Neural-network predictions for materials that may not exist (not first-principles results):

Co1 Mn3 (Pm3̄n)
functional: ML-r2SCAN, quasi-harmonic to first order
mean linear thermal expansion coefficient at 300 K from r2SCAN: 13.7 ppm/°C

Ca4 Ge2 Mg6 Si3 (R3̄m)
functional: ML-DFT (r2SCAN)
mean linear CTE at 300 K: 15.3 ppm/°C

Ga2 Ge1 Se1 (I4̄2d)
functional: ML-r2SCAN, quasi-harmonic to first order
mean linear thermal expansion coefficient at 300 K from r2SCAN: 8.8 ppm/°C

B7 Ir3 Rh7 Ti4 V1 (P4/mmm)
functional: ML-r2SCAN, quasi-harmonic to first order
mean linear thermal expansion coefficient at 300 K from r2SCAN: 7.3 ppm/°C

Al1 Cr2 O9 Y3 (R3̄c)
functional: ML-r2SCAN+U
mean linear CTE at 300 K: 8.4 ppm/°C

P1 Pt3 (I4̄)
functional: ML-DFT (r2SCAN)
mean linear CTE at 300 K: 8.6 ppm/°C

Ru5 Sc4 V1 (P4/mmm)
functional: ML-r2SCAN, quasi-harmonic to first order
mean linear thermal expansion coefficient at 300 K from r2SCAN: 8.1 ppm/°C

Bi2 Cd4 O17 V4 (Pccn)
functional: ML-DFT (r2SCAN)
mean linear CTE at 300 K: 7.2 ppm/°C